Estimates, from a fitted model

For each compound: ML-estimated band-gap energy [eV]; ML-estimated thermal conductivity [W/(m K)]; ML-estimated highest optical phonon frequency [cm⁻¹]; ML-estimated high-frequency dielectric constant; ML-estimated Debye characteristic temperature [kelvins]
TiMgBa3Sb2O11, 3.76 1.78 796 3.92 419
Cu6PO5Cl, 2.59 1.12 907 4.43 275
Tl2GeSe3, 1.40 0.407 278 8.2 126
Na6Sr3P4S16, 3.67 1.03 591 4.10 263
Bi13Cs9S24, 1.31 0.56 282 7.7 164
TlPdBr3, 1.65 0.64 229 5.4 117
Sn0.9Ga0.1O2, 3.92 33.0 799 3.95 541
tricalcium diarsenide, 1.56 2.84 243 7.3 296
KGaSnSe4, 2.13 0.97 286 5.3 165
ZrW1.3Te0.7O8, 3.63 3.35 1036 3.63 352
Sn0.14Ge0.86Se, 1.04 0.77 230 15.2 209
Ca4Y0.9Nd0.1B3O10, 6.32 2.33 1317 2.97 524
Hg2Zn2MgTe5, 1.15 0.77 282 8.4 170
O0.1Mn0.9MgGe2N4, 2.84 11.7 821 4.78 567
SnTeRh, 0.60 5.6 233 27.6 298
FeO0.96S0.04, 1.56 5.0 480 6.0 443
Na0.99K0.01MgCl3, 7.38 1.58 334 2.59 298
OsSi2, 0.94 19.9 509 16.9 492
AgScS2, 2.07 1.37 342 7.5 264
InGa0.98Cr0.02Cu2O5, 2.49 5.6 693 4.40 424
Y4Mg6Te3Se6S3, 2.38 1.80 339 5.8 248
LiGa0.2In0.8Te2, 1.78 2.39 341 6.4 179
Cu0.95Ag0.05GaTe2, 1.26 4.49 213 9.7 224
NiMnGe2As2P2, 0.59 4.86 397 17.4 324
RbSb3As2S6Se2, 1.69 0.66 363 8.4 181
Hg3PS4Br (P63mc), 2.59 0.486 553 6.4 158
MgSc1.97Cr0.03Se4, 2.25 2.98 295 6.1 258
AlMgY3S7, 3.09 1.44 465 5.6 344
In0.38Ga0.62CuSe2, 1.34 3.54 247 8.0 244
SiS0.12O1.88, 7.31 4.72 1195 2.33 536
CuInS1.24Se0.76 (I-42d), 1.22 4.10 317 7.5 249
Nd4TiS4Se0.8O3.2 (C2/m), 0.90 1.32 563 6.7 302